Surrogate-model predictions

1. monoclinic hafnium oxide (P21/c, No. 14), carbon on the hafnium site next to interstitial copper: ML-hybrid DFT (HSE06) complex binding energy for C_Hf• + Cu_i•• → (C_Hf–Cu_i)••• (> 0 is attractive) 1.49 eV
2. β-silicon nitride, interstitial hydrogen next to interstitial sodium: ML-hybrid DFT (HSE06) complex binding energy for Fermi energy at the valence band edge (> 0 is attractive) -0.57 eV
3. alpha-Al2O3 (R-3c), La on Al's site next to interstitial Ni: surrogate hybrid DFT (HSE06) complex binding energy for Fermi energy at the valence band edge (> 0 is attractive) -0.58 eV
4. gallium nitride, interstitial fluorine next to interstitial sodium: ML-estimated hybrid DFT (HSE06) complex binding energy for Fermi energy at the conduction band edge (> 0 is attractive) 0.85 eV
5. bixbyite indium oxide (Ia-3, No. 206), tin on the indium site next to yttrium on the indium site: ML-hybrid DFT (HSE06) complex binding energy for Sn_In• + Y_In× → (Sn_In–Y_In)• (> 0 is attractive) 0.02 eV
6. HfZrO4 (Pc), N on O's site next to a vacancy of Zr, an ordered alloy: ML-predicted hybrid DFT (HSE06) complex binding energy for N_O• + V_Zr′′ → (N_O–V_Zr)′ (> 0 is attractive) 3.78 eV
7. diamond (carbon), interstitial fluorine next to interstitial hydrogen: ML-predicted hybrid DFT (HSE06) complex binding energy for F_i′ + H_i× → (F_i–H_i)′ (> 0 is attractive) 0.51 eV
8. 3C-silicon carbide (F-43m, No. 216), boron on the silicon site next to zinc on the silicon site: estimated hybrid DFT (HSE06) complex binding energy for Fermi energy at the valence band edge (> 0 is attractive) 0.56 eV
9. bixbyite yttrium oxide, hafnium on the yttrium site next to phosphorus on the oxygen site: estimated hybrid DFT (HSE06) complex binding energy for neutral defects (> 0 is attractive) 3.25 eV